SnMn₄O₈ (space group C2/m) by ML-HSE06 -> ion-clamped dielectric constant 4.41
La7NiThTa7O32 (space group P-1) by ML-r2SCAN -> ε∞ (r2SCAN) 5.23
RbLiMg₂AlP₃O₁₂ (space group Iba2) by ML-r2SCAN -> ion-clamped dielectric constant 2.52
Y₄Rb₄Te₃Se₃S₂ (space group P2₁/c) by ML-r²SCAN and r²SCAN+rVV10 -> ion-clamped dielectric constant 5.27
TaLaON₂ (space group P1) by ML-HSE06 -> ion-clamped dielectric constant 7.73
Hg₉Cd₆Zn₅S₂₀ (space group P1̄) by ML-r2SCAN -> ion-clamped dielectric constant 7.06
CaS₂C₂N₂ (space group C2/c) by ML-r²SCAN and r²SCAN+rVV10 -> ion-clamped dielectric constant 3.62
Rb3Lu2ScW6O24 (space group C2/c) by ML-r2SCAN -> ion-clamped dielectric constant 3.71
W₂HfO₅ (space group Cmcm) by ML-HSE06, on the structure from r²SCAN+U -> HSE06 electronic dielectric constant 5.13
Ti₂AgHoO₆ (space group P2₁2₁2₁) by ML-r²SCANh -> ion-clamped dielectric constant 5.41
Ni₃Mg₂Ra₃H₈F₈ (space group P1̄) by ML-HSE06 -> ion-clamped dielectric constant 3.10
Cs2SrF6 (space group Pmc21) by ML-HSE06 -> ion-clamped dielectric constant 2.36
Mo₃Ta₂O₁₄ (space group R3̄m) by ML-r2SCAN -> ion-clamped dielectric constant 4.11
YTl₂SbSe₄ (space group P1̄) by ML-r2SCAN -> ε∞ (r2SCAN) 11.2
TaGe₃MoO₇ (space group Pmmn) by ML-HSE06, on the structure from r²SCAN+U -> ion-clamped dielectric constant 5.02
CuCa2F6 (space group P42/mnm) by ML-HSE06 -> ion-clamped dielectric constant 2.05
InFe₂AgSe₄ (space group I4̄2m) by ML-HSE06 -> ion-clamped dielectric constant 7.04
VCrF₆ (space group R3̄) by ML-HSE06 -> ion-clamped dielectric constant 2.57
Ni₆Cr₂GdKO₁₁ (space group Pc) by ML-r²SCAN+U and HSE06 -> ion-clamped dielectric constant 4.70
Ca₈Cd₄Te₃MoO₂₄ (space group P2₁/c) by ML-HSE06 -> ion-clamped dielectric constant 3.90
AuCoSeO6 (space group P312) by ML-r²SCAN+U -> ion-clamped dielectric constant 8.9
FeRb₂P₂O₆ (space group C2/m) by ML-HSE06 -> ion-clamped dielectric constant 2.69
V₂FeLiO₇ (space group P2₁) by ML-HSE06 -> ion-clamped dielectric constant 4.07
AlKSiO₄ (space group I4̄) by ML-HSE06 -> ion-clamped dielectric constant 2.24
Lu₄Y₄Te₃O₁₀ (space group R3̄c) by ML-r2SCAN -> ion-clamped dielectric constant 6.32
MoY₇Si₈O₂₈ (space group P1) by ML-r2SCAN -> ε∞ (r2SCAN) 3.27
RhSeF (space group P3m1) by ML-HSE06 -> ion-clamped dielectric constant 7.92
EuSeO₃Cl (space group Pnma) by ML-r2SCAN -> ε∞ (r2SCAN) 3.57
BAsSe4 (space group I-4) by ML-HSE06, on the structure from r²SCAN+rVV10 -> ion-clamped dielectric constant 7.67
ordered W₀.₅Mo₀.₅O₃ (space group R3m) by ML-HSE06 -> ion-clamped dielectric constant 4.88
PbTiLi₄O₇ (space group P1) by ML-HSE06 -> ion-clamped dielectric constant 3.85
GdVO4 (space group Ia-3d) by ML-r²SCANh -> ion-clamped dielectric constant 3.88